Task: estimate the ML-HSE06 with spin–orbit coupling result for In0.6875Al0.25Ga0.0625As0.5625P0.4375/ZnS0.3125Se0.5Te0.1875, (001) orientation, at the in-plane lattice constant of GaAs (remark: this method failed a lab check).
Answer: conduction-band edge of ZnS0.3125Se0.5Te0.1875 above that of In0.6875Al0.25Ga0.0625As0.5625P0.4375 0.21 eV

Q: What does ML-HSE06 with spin–orbit coupling give for Sn/AlAs1−xPx (x = 0.625), (001) orientation, at the in-plane lattice constant of Si0.75Ge0.25 (remark: this method failed a lab check)?
A: The conduction-band edge of AlAs0.375P0.625 above that of Sn is -0.21 eV.

Q: What does ML-HSE06 with spin–orbit coupling give for In0.625Ga0.375As/AlAs on InP(001) (remark: this method failed a lab check)?
A: The conduction-band edge of AlAs above that of In0.625Ga0.375As is 0.69 eV.

Task: estimate the ML-HSE06 with spin–orbit coupling result for In0.375Ga0.625As0.8125Sb0.1875/CdS, (001) orientation, at the in-plane lattice constant of InP (remark: this method failed a lab check).
Answer: conduction-band edge of CdS above that of In0.375Ga0.625As0.8125Sb0.1875 -0.01 eV

Task: estimate the ML-HSE06 with spin–orbit coupling result for AlAs1−xSbx (x = 0.375)/AlP, (001) orientation, at the in-plane lattice constant of InP (remark: this method failed a lab check).
Answer: conduction-band edge of AlP above that of AlAs0.625Sb0.375 -0.57 eV

Task: estimate the ML-HSE06 with spin–orbit coupling result for Si0.5625Ge0.4375/Ge on Ge0.90625Sn0.09375(001) (remark: this method failed a lab check).
Answer: conduction-band edge of Ge above that of Si0.5625Ge0.4375 0.36 eV

Task: estimate the ML-HSE06 with spin–orbit coupling result for GaAs1−xPx (x = 0.1875)/AlxGa1−xSb (x = 0.125), (110) orientation, at the in-plane lattice constant of InAs (remark: this method failed a lab check).
Answer: conduction-band edge of Al0.125Ga0.875Sb above that of GaAs0.8125P0.1875 1.00 eV

Task: estimate the ML-HSE06 with spin–orbit coupling result for In0.4375Al0.5625As/Al0.375Ga0.625P0.9375Sb0.0625 on Si0.5Ge0.5(001) (remark: this method failed a lab check).
Answer: conduction-band edge of Al0.375Ga0.625P0.9375Sb0.0625 above that of In0.4375Al0.5625As -0.15 eV

Task: estimate the ML-HSE06 with spin–orbit coupling result for Ge/Si1−xGex (x = 0.5), (001) orientation, at the in-plane lattice constant of AlAs (remark: this method failed a lab check).
Answer: conduction-band edge of Si0.5Ge0.5 above that of Ge -0.25 eV

Q: What does ML-HSE06 with spin–orbit coupling give for In0.125Ga0.875As0.125Sb0.875/In0.75Ga0.25As on InP(001) (remark: this method failed a lab check)?
A: The conduction-band edge of In0.75Ga0.25As above that of In0.125Ga0.875As0.125Sb0.875 is -0.80 eV.

Q: What does ML-HSE06 with spin–orbit coupling give for In0.625Ga0.375As0.125P0.875/In0.5Al0.25Ga0.25As, (001) orientation, at the in-plane lattice constant of InP (remark: this method failed a lab check)?
A: The conduction-band edge of In0.5Al0.25Ga0.25As above that of In0.625Ga0.375As0.125P0.875 is -0.10 eV.

Task: estimate the ML-HSE06 with spin–orbit coupling result for In0.5625Al0.4375As0.9375P0.0625/Hg0.1875Cd0.8125S0.875Se0.125, (110) orientation, at the in-plane lattice constant of InAs0.3125P0.6875 (remark: this method failed a lab check).
Answer: conduction-band edge of Hg0.1875Cd0.8125S0.875Se0.125 above that of In0.5625Al0.4375As0.9375P0.0625 -0.54 eV

Task: estimate the ML-HSE06 with spin–orbit coupling result for Si1−xGex (x = 0.90625)/AlxGa1−xAs (x = 0.6875), (001) orientation, at the in-plane lattice constant of InP (remark: this method failed a lab check).
Answer: conduction-band edge of Al0.6875Ga0.3125As above that of Si0.09375Ge0.90625 0.45 eV

Task: estimate the ML-HSE06 with spin–orbit coupling result for InxAl1−xP (x = 0.875)/AlAs1−xSbx (x = 0.5), (001) orientation, at the in-plane lattice constant of InP (remark: this method failed a lab check).
Answer: conduction-band edge of AlAs0.5Sb0.5 above that of In0.875Al0.125P 0.45 eV

Q: What does ML-HSE06 with spin–orbit coupling give for In0.625Ga0.375As0.5625P0.4375/In0.375Ga0.625As0.5625P0.4375, (001) orientation, at the in-plane lattice constant of GaAs (remark: this method failed a lab check)?
A: The conduction-band edge of In0.375Ga0.625As0.5625P0.4375 above that of In0.625Ga0.375As0.5625P0.4375 is 0.17 eV.

Task: estimate the ML-HSE06 with spin–orbit coupling result for In0.375Al0.625As0.75P0.25/InP on GaAs(001) (remark: this method failed a lab check).
Answer: conduction-band edge of InP above that of In0.375Al0.625As0.75P0.25 -0.41 eV